Estimated by a model fitted to DFT

Crystal & Symmetry & Case & Functional & Result \\
\hline
zinc-blende GaAs & F-43m & Ca on Ga's site next to In on Ga's site & ML-estimated HSE06 & binding energy of the complex for (Ca_Ga-In_Ga)⁻ from Ca_Ga⁻ + In_Ga⁰ (energy released on pairing) -0.05 eV \\
4H-SiC & - & As at the Si position paired with S at the C position (AsSi–SC) & ML-estimated HSE06 & binding energy of the complex for neutral defects (energy released on pairing) 1.05 eV \\
bixbyite In₂O₃ & Ia-3, no. 206 & Ca at the In position paired with interstitial Cl (Ca_In–Clᵢ) & surrogate HSE06 & binding energy of the complex for (Ca_In-Clᵢ)⁺ from Ca_In⁰ + Clᵢ⁺ (energy released on pairing) 0.61 eV \\
wurtzite ZnO & P6₃mc, no. 186 & I at the O position paired with a Zn vacancy (IO–VZn) & ML-HSE06 & binding energy of the complex for (I_O-V_Zn)⁰ from I_O⁺ + V_Zn⁻ (energy released on pairing) 3.11 eV \\
diamond (C) & - & interstitial F paired with interstitial O (Fᵢ–Oᵢ) & ML-predicted HSE06 & binding energy of the complex for Fermi energy at the conduction band edge (energy released on pairing) -0.57 eV \\
CuAu-I ordered InGaAs₂ & P-4m2, no. 115 & interstitial Cl paired with interstitial O (Clᵢ–Oᵢ), atomically ordered alloy & surrogate HSE06 & binding energy of the complex for neutral defects (energy released on pairing) 0.48 eV \\
rhombohedral perovskite LaAlO₃ & - & Li at the Al position paired with Na at the La position (LiAl–NaLa) & ML-estimated HSE06 & binding energy of the complex for (Li_Al-Na_La)⁻ from Li_Al⁺ + Na_La²⁻ (energy released on pairing) 0.87 eV \\
alpha-Al₂O₃ & - & Li at the Al position paired with S at the O position (LiAl–SO) & ML-estimated HSE06 & binding energy of the complex for (Li_Al-S_O)⁵⁺ from Li_Al⁺ + S_O⁴⁺ (energy released on pairing) 5.04 eV \\